Rough figures, taken from calculations and perturbed at random.

Within approximate HSE06, the transition level above valence band (+4/+3) for the (N_O + N_O) complex in rock-salt MgO (remark: N_O–N_O(+4) may not be converged) comes to about 0.24 eV.
Using approximate r2SCAN, we find that the upper bound on the migration barrier (in all three dimensions) for interstitial bromine (Br_i) diffusion in GeO2 (P3121, α-quartz, q = -1) is 1.4 eV.
Question: For N on O's site next to Zn on Al's site in alpha-Al2O3 (R-3c), what is the binding energy (positive if they attract) (N_O(+2) + Zn_Al(0) → N_O–Zn_Al(+2)) in approximate HSE06? Answer: 1.92 eV.
As for Na_i at the Ge/Si(110) heterointerface (incorporated dose: 1.59x10^14 at/cm2), the segregation energy (from the interior of Ge) with approximate r2SCAN comes out at -0.1 eV.
Using approximate HSE06, we find that the metastable transition level below conduction band (+1/0) for the (Ge_Y + Hf_Y) complex in cubic Y2O3 (Ia-3) is 2.71 eV.
Entry for Se in place of As at the interface of Al0.5Ga0.5As on GaAs(001) (1.56×10¹⁴ per cm²): approximate HSE06 segregation energy (from the interior of Al0.5Ga0.5As) = about 0.06 eV.
In this work, the binding energy (positive if they attract) (C_i(-1) + F_i(-1) → C_i–F_i(-2)) for the (C_i + F_i) complex in 4H-SiC at the approximate r2SCAN level is 0.5 eV.
In the approximate r2SCAN description of N on O's site next to N on O's site in HfSiO4 (I41/amd), the transition level above valence band (0/-2) is about 2.6 eV.
Based on approximate r2SCAN, the binding energy (positive if they attract) (Hf_Al(0) + Mg_Al(-1) → Hf_Al–Mg_Al(-1)) for the (Hf_Al + Mg_Al) complex in θ-Al2O3 (C2/m) is estimated at about -0.13 eV.
When I4/mmm K2HgO2(001) on C2/m Sc2Si2O7(110) is treated with approximate r2SCAN+rVV10 with HSE06 band edges, the conduction offset (film less substrate) is about -2.08 eV.
The segregation energy (from the interior of GaAs) that approximate HSE06 assigns to the Al0.5Ga0.5As/GaAs(001) heterojunction with an interfacial F interstitial (incorporated dose: 1.56x10^14 at/cm2) is -0.89 eV.
The approximate HSE06 binding energy (positive if they attract) (Fermi level at the conduction band's bottom) for the (Ga_Si + N_Si) complex in diamond cubic Si is about -0.06 eV.
